Estimates, from a fitted model

ML-estimated average volume per atom [Å³]:
F9 Rb5 Zr1 (Cmc21) | 20.2
Ca11 Sb10 | 30.9
Co0.98Ni0.02P3 | 14.25
Br6 Mo1 Na2 | 29.4
As1 Cd1 P1 Si1 | 22.1
Ag1 Ga1 Te4 Zn2 | 28.8
Cs3 In1 S3 | 36.3
NbC0.799Ge0.141 | 12.19
B1 S3 Yb1 | 19.20
Fe3H16Hf4O4N4 | 8.64
CsHfF5 | 17.45
Ge5 Li3 O21 Ta3 Tl4 | 14.46
Au1 Pt1 Zn2 | 14.82
Na2Li3H4N4O7 | 10.63
Ge2 In2 Mo1 O11 Rb2 | 15.33
O4 Pt1 Si1 | 11.20
Ba4 Mn4 O11 | 13.49
Cs3 O8 V2 Y1 | 19.09
I5 K1 Sn2 | 38.8
H5 Nd1 O9 P2 (P21/c) | 10.61
Ba2 F2 H3 N1 S1 | 16.13
Mg2 Mo1 O7 Se1 | 13.33
H7C2Br3Cl2O2 | 15.75
CdIn4As4S | 27.4
Fe1 O4 Sr1 | 14.35
BZr2F11 | 13.42
Ag3 Rb1 Se5 Tb2 | 25.7
Cd1 O9 P2 Sr1 V1 (Pbca) | 12.75
Fm-3m Co0.9Ni0.1 | 11.22
C8 Cl2 Cu1 N2 O4 Se4 | 19.18
Pd2 Si2 Tm1 (I4/mmm) | 16.48
Cr1 Te1 V1 | 17.94